Learned estimates of DFT results for materials that may not exist:

When Ba on the Rb site in Rb$_{2}$Na$_{4}$Be$_{2}$O$_{5}$ [P4$_{2}$/mnm] (defect formation energy minimized over growth conditions) is calculated with ML-r2SCAN with HSE06 band edges (remark: further charges may be stable), the E$_{form}$ at the VBM (q = 0) is 1.5 eV. We ran ML-r2SCAN with HSE06 band edges on antisite Sb on the O sublattice in V$_{2}$Sb$_{24}$O$_{41}$ [P222] (defect formation energy minimized over growth conditions) (remark: further charges may be stable) and found that its E$_{form}$ at the VBM (q = 0) is 3.1 eV. When Mo on the Y site in Y$_{2}$O$_{2}$S [P-3m1] (defect formation energy minimized over growth conditions) is calculated with ML-r2SCAN with HSE06 band edges (remark: further charges may be stable), the E$_{form}$ at the VBM (q = 0) is 2.0 eV. We ran ML-r2SCAN with HSE06 band edges on Tm on the Ca site in Ca$_{3}$GeO [Pm-3m] (defect formation energy minimized over growth conditions) (remark: further charges may be stable) and found that its E$_{form}$ at the VBM (q = 0) is 0.6 eV. When Lu on the Ba site in Ba$_{2}$LaSbO$_{6}$ [R-3] (defect formation energy minimized over growth conditions) is calculated with ML-r2SCAN with HSE06 band edges (remark: further charges may be stable), the E$_{form}$ at the VBM (q = 0) is 3.6 eV. When N on O's site in Ba4Hf3O10 [I4/mmm] (in the growth that favours it most) is calculated with ML-r2SCAN with HSE06 band edges (remark: further charges may be stable), the E$_{form}$ at the VBM (q = 0) is 1.7 eV. We ran ML-r2SCAN with HSE06 band edges on interstitial F in CsAlF$_{4}$ [P4/mbm] (defect formation energy minimized over growth conditions) (remark: further charges may be stable) and found that its E$_{form}$ at the VBM (q = 0) is 2.2 eV. We ran ML-r2SCAN with HSE06 band edges on Li on the Be site in Ba$_{2}$CaBeO$_{4}$ [P2$_{1}$/c] (defect formation energy minimized over growth conditions) (remark: further charges may be stable) and found that its E$_{form}$ at the VBM (q = 0) is 1.0 eV. We ran ML-r2SCAN with HSE06 band edges on Fe on the Ca site in CaZn$_{3}$S$_{4}$ [R32] (defect formation energy minimized over growth conditions) (remark: further charges may be stable) and found that its E$_{form}$ at the VBM (q = 0) is 0.3 eV. When Br on the Se site in BiRuSe [P2$_{1}$/c] (defect formation energy minimized over growth conditions) is calculated with ML-r2SCAN with HSE06 band edges (remark: further charges may be stable), the E$_{form}$ at the VBM (q = 0) is 1.8 eV. We ran ML-r2SCAN+rVV10 with HSE06 band edges on P on the Se site in GeSe$_{2}$ [P2$_{1}$/c] (defect formation energy minimized over growth conditions) (remark: further charges may be stable) and found that its E$_{form}$ at the VBM (q = 0) is 1.1 eV. We ran ML-r2SCAN+rVV10 with HSE06 band edges on S on the F site in AgC$_{6}$F$_{5}$ [Cmcm] (defect formation energy minimized over growth conditions) (remark: further charges may be stable) and found that its E$_{form}$ at the VBM (q = 0) is 1.0 eV. We ran ML-r2SCAN with HSE06 band edges on Y on the Ba site in BaO [P6$_{3}$/mmc] (defect formation energy minimized over growth conditions) (remark: further charges may be stable) and found that its E$_{form}$ at the VBM (q = 0) is 1.1 eV. We ran ML-r2SCAN+rVV10 with HSE06 band edges on Te vacancy in Ag2Ga2Te3Se [C2] (in the growth that favours it most) (remark: further charges may be stable) and found that its E$_{form}$ at the VBM (q = 0) is 2.1 eV. We ran ML-r2SCAN+rVV10 with HSE06 band edges on Br on the Te site in Zn$_{3}$Te$_{2}$Se [Cc] (defect formation energy minimized over growth conditions) (remark: further charges may be stable) and found that its E$_{form}$ at the VBM (q = 0) is 1.7 eV. When Gd on the In site in ordered In$_{0.25}$Al$_{0.75}$P [P-43m] (defect formation energy minimized over growth conditions) is calculated with ML-r2SCAN with HSE06 band edges (remark: further charges may be stable), the E$_{form}$ at the VBM (q = 0) is 1.9 eV. We ran ML-r2SCAN with HSE06 band edges on the N<sub>O</sub> defect in Cs1 O12 S2 Ta3 [P-3m1] (growth conditions most conducive to defect formation) (remark: further charges may be stable) and found that its E$_{form}$ at the VBM (q = 0) is 3.5 eV. We ran ML-r2SCAN with HSE06 band edges on F on O's site in In3AlO6 [R-3] (in the growth that favours it most) (remark: further charges may be stable) and found that its E$_{form}$ at the VBM (q = 0) is 0.5 eV. When a H interstitial defect in ordered Ga$_{0.25}$Al$_{0.75}$P [P-43m] (defect formation energy minimized over growth conditions) is calculated with ML-r2SCAN with HSE06 band edges (remark: further charges may be stable), the E$_{form}$ at the VBM (q = 0) is 2.7 eV. We ran ML-r2SCAN+rVV10 with HSE06 band edges on S vacancy in Al5P3S3 [Pmm2] (in the growth that favours it most) (remark: further charges may be stable) and found that its E$_{form}$ at the VBM (q = 0) is 1.8 eV. We ran ML-r2SCAN with HSE06 band edges on Cl on the O site in Ba(OH)Br [Pnma] (defect formation energy minimized over growth conditions) (remark: further charges may be stable) and found that its E$_{form}$ at the VBM (q = 0) is 3.5 eV. We ran ML-r2SCAN with HSE06 band edges on F on the O site in hexagonal SrAl$_{2}$O$_{4}$ [P6$_{3}$] (defect formation energy minimized over growth conditions) (remark: further charges may be stable) and found that its E$_{form}$ at the VBM (q = 0) is 2.2 eV. We ran ML-r2SCAN with HSE06 band edges on C on the O site in SrSeO$_{4}$ [Cmcm] (defect formation energy minimized over growth conditions) (remark: further charges may be stable) and found that its E$_{form}$ at the VBM (q = 0) is 5.5 eV. We ran ML-r2SCAN with HSE06 band edges on antisite La on the Zn sublattice in Ba$_{3}$La$_{2}$ZnSiS$_{9}$ [P-1] (defect formation energy minimized over growth conditions) (remark: further charges may be stable) and found that its E$_{form}$ at the VBM (q = 0) is 2.5 eV.